Estimated by a model fitted to DFT

When C on O's site next to Mo on Ga's site in β-Ga2O3 is calculated with surrogate HSE06 (remark: shallow levels aren't counted), the CBM-referenced depth of ε(+6/+5) is 2.9 eV.
When the nearest-neighbour pair of a single Cu interstitial and Na at a site normally held by Al in sapphire (Al2O3) is calculated with ML-estimated HSE06 (remark: shallow levels aren't counted), the transition level below conduction band (+1/0) is 6.63 eV.
When one O atom in an interstitial position with Mg occupying one Hf site as its nearest neighbour in polar orthorhombic HfO2 in Pca21 is calculated with ML-predicted HSE06 (remark: shallow levels aren't counted), the +1/0 level below the conduction band minimum is 5.13 eV.